Predictions of a model fitted to DFT for real and hypothetical materials (not calculations)

amorphous As53Ta41Ti6 oxynitride with 22% N | an ML model of a learned potential | density: 5.4 g/cm³
Si2IrCu3(001) slab (P21/m, #11) | ML-r2SCAN | work function: 4.6 eV
IrSO4 (P21, #4) | ML-optB88-vdW | formation energy: -0.9 eV/atom
Cd14Ga2Fe3Re3Ni6 (I-4) | ML-r2SCAN | plasma frequency: 2.3 eV
Tl2CaCs5SeCl7 (P21, #4) | ML-r²SCAN+rVV10 | formation energy: -2.0 eV/atom
Ca2SiSe4 (Pnma), Y on Ca's site | ML-HSE06 (remark: further charges may be stable) | transition level above valence band (+1/0): 2.9 eV
a-SiO2 with a Hf3Y overlayer | ML-r2SCAN (remark: a learned potential made the glass) | unrelaxed work of separation: 3.2 J/m²
BeAlO(PO4) (P21/c), (10-2) surface, from the bulk band edges | ML-r2SCAN | ionization energy: 8.9 eV
ReMoTlO7 (Cmc21, #36) | ML-HSE06 | electronic permittivity: 4.0
ZnMnMg7S10 (P321, #150), at a temperature of 300 K | ML-r²SCAN+rVV10 | isotopically pure lattice thermal conductivity: 3.1 W/(m K)
V(110)/SiO2(100) (rutile type) interface | ML-r²SCAN+rVV10 with HSE06 band edges | electron barrier: 3.0 eV
Sr2Si5N8 (Pmn21), interstitial N | ML-HSE06 (remark: further charges may be stable) | transition level above valence band (+1/0): 1.0 eV
Pnma NiSi(111) on Fm-3m CrN(100) | ML-r²SCAN+rVV10 with HSE06 band edges (remark: this method failed a lab check) | electron barrier: 0.4 eV
Sr5RhAg (P21/m) | ML-r2SCAN | phonon-limited resistivity at 300 K: 47 μΩ cm
yttrium thiophosphate(112) slab (I41/acd, #142) | an ML model of the study of adsorption in HSE06+D4 (starting from r²SCAN+rVV10's structures) | adsorption energy of CO by HSE06+D4: -0.5 eV
Bi23Te2SbO40 (P1, #1) | ML-r²SCANh | estimated band gap: 3.1 eV
PtPb4/β-Ga2O3(001) metal-semiconductor junction | ML-r²SCAN with HSE06 band edges (remark: this method failed a lab check) | electron barrier: 0.9 eV
Nb2Ca4O9 (P21/c, #14), La(Ca) | ML-r²SCAN with HSE06 band edges (remark: further charges may be stable) | transition level above valence band (+1/0): 4.4 eV
Ru host with Mo solute at T = 800 K | ML-r2SCAN | free energy of segregation to grain boundaries: -0.2 eV
R-3m HgIn(11-20) on Pnnm FeAs2(101) | ML-r²SCAN+rVV10 with HSE06 band edges (remark: this method failed a lab check) | electron barrier: 0.8 eV
Au6RuIr3Bi2In16 (P4mm, #99) | ML-r2SCAN | shear modulus: 29 GPa
Cd2CrO2(BO3) (Pbam) | ML-r²SCAN+U | hole mass: 4 m_e
CaLaIrGe2 (C2/m) | ML-HSE06 | estimated band gap: 0.0 eV
NiZnP2S6 (P21/c, #14) | ML-r²SCAN+rVV10 | mean electron effective mass: 10 m_e